crystal  functional  remark  unrelaxed work of adhesion [J m⁻²]
crystalline Ag3Cu/amorphous HfO2 gate stack  ML-r2SCAN  a learned potential made the glass  0.6
crystalline NbAlC2/amorphous HfO2 gate stack  ML-r2SCAN  a learned potential made the glass  2.7
AlCu/amorphous HfSiO4 gate stack  ML-r2SCAN  a learned potential made the glass  1.0
crystalline NiOs on amorphous HfO2  ML-r2SCAN  a learned potential made the glass  1.7
largely disordered Ni3Hf/amorphous ZrO2 gate stack  ML-r2SCAN  a learned potential made the glass  3.8
largely disordered RhTi on amorphous Al2O3  ML-r2SCAN  a learned potential made the glass  3.7
AuSi3/amorphous HfO2 gate stack, interfacial oxygen 4.5 nm⁻²  ML-r2SCAN  a learned potential made the glass  3.1
Y3Au on amorphous Al2O3  ML-r2SCAN  a learned potential made the glass  3.7
crystalline Zr3HfC4/amorphous Al2O3 gate stack  ML-r2SCAN  a learned potential made the glass  1.6
crystalline TlTi/amorphous ZrO2 gate stack  ML-r2SCAN  a learned potential made the glass  2.4
largely disordered LaRh on amorphous ZrO2 with 7 O/nm² between them  ML-r2SCAN  a learned potential made the glass  3.7
largely disordered Tl3Al on amorphous Al2O3 with 7 O/nm² between them  ML-r2SCAN  a learned potential made the glass  2.8